Properties predicted by machine learning for known or invented materials:

1. C4H9NO3 (space group P212121), (101) surface: ML-r2SCAN+rVV10 ionization potential 5.9 eV
2. Mn3O2(TeO3)2 (space group C2), (110) face, from the bulk band edges: ML-HSE06 ionization potential 5.8 eV
3. Hf3TiIn4C5 (space group I4mm): ML-PBEsol shear modulus 67 GPa
4. La0.74Al0.17Si0.09O1.55 glass: an ML model of a learned potential density 5.4 g/cm³
5. AgCuP2O6 (space group C2/c): ML-r²SCAN mean electron effective mass 0.7 electron masses
6. HfMoW5N8 (space group P1): ML-r²SCAN resistivity at 300 K 58 μΩ cm
7. Ir(001) on Si-ended La2SiO5(010) (X1 oxyorthosilicate structure): ML-r2SCAN+rVV10 with HSE06 band edges electron barrier 2.9 eV
8. Ta3S2 (space group P4/mbm): ML-r²SCAN mean linear thermal expansion at 300 K 8 ppm/K
9. NiPdB (space group Fdd2): ML-r²SCAN resistivity at 300 K 21 μΩ cm
10. K2Ga2Te3 (space group R32): ML-HSE06 predicted band gap 1.9 eV
11. Cmcm ZrSi2(010) on F-43m CdS(100): ML-r2SCAN+rVV10 with HSE06 band edges (remark: this method failed a lab check) electron barrier 0.3 eV
12. Ta0.68B0.2Ga0.12O2.18 glass: ML-r2SCAN+rVV10 (remark: a learned potential made the glass) Young's modulus 81 GPa